# Estimates from a network trained on simulations for known or invented materials (not calculations)

crystal & space group & method & elastic shear modulus [GPa] \\
\hline
Pd₂PtAl₃ & P-3m1 & ML-DFT (r2SCAN) & 50 \\
KRbNa₂ZrO₄ & Ima2 & ML-r²SCAN+rVV10 & 18.2 \\
Al₂InBiB₂Se₉ & Pc & ML-r²SCAN+rVV10 & 19.7 \\
LaY3C3 & P21/m & ML-DFT (r2SCAN) & 38.3 \\
BiInO₂ & P2/c & ML-DFT (r2SCAN) & 36.3 \\
Y₃In₆Ga₂Ni₂Sn & R3m & ML-DFT (r2SCAN) & 41.9 \\
InSnF3 & Cmcm & ML-r²SCAN+rVV10 & 10.6 \\
Ba5Zn5In & P-6m2 & ML-DFT (r2SCAN) & 11.6 \\
Sr₈In₂NiPt & P422 & ML-DFT (r2SCAN) & 11.7 \\
C4H5ON2I & P-1 & ML-r²SCAN+rVV10 & 5.7 \\
IrZn & C2/m & ML-DFT (r2SCAN) & 92 \\
LaMg₁₃Ga₈Pd₃ & Pm & ML-DFT (r2SCAN) & 31.2 \\